Estimated by a model fitted to DFT

- β-N4Si3, (Te_N–K_i) defect complex: surrogate HSE06 pairing energy for Te_N′ + K_i′ -> (Te_N-K_i)′′ (> 0 is attractive) 0.43 eV
- m-O2Zr, (Se_O–H_i) defect complex: ML-predicted HSE06 pairing energy for Se_O× + H_i′ -> (Se_O-H_i)′ (> 0 is attractive) 0.29 eV
- AlN, (As_N–La_Al) defect complex: estimated HSE06 pairing energy for neutral defects (> 0 is attractive) -0.07 eV
- rutile O2Sn [P42/mnm], (Sc_Sn–Zr_Sn) defect complex: ML-estimated HSE06 pairing energy for Sc_Sn• + Zr_Sn• -> (Sc_Sn-Zr_Sn)•• (> 0 is attractive) 0.35 eV